Learned estimates of DFT results (not first-principles results).

## silver molybdenum tungsten oxide Ag8MoWO10 in C2, monoclinic
ML-r2SCAN+U results
m_h*: 2.34 m_0

## barium yttrium niobate in I4/m, tetragonal, (0 0 1) facet, from the bulk band edges
ML-r²SCAN results
ionization potential: 4.77 eV

## tantalum niobium tin carbide TaNb6Sn2C5 in Cm, monoclinic
ML-r2SCAN+rVV10 results
predicted E_g: 0.00 eV

## arsenic (01-12)/1L-Bi2Se3
ML-r2SCAN+rVV10 with HSE06 band edges results
remark: this method failed a lab check
Schottky barrier height for electrons: -0.67 eV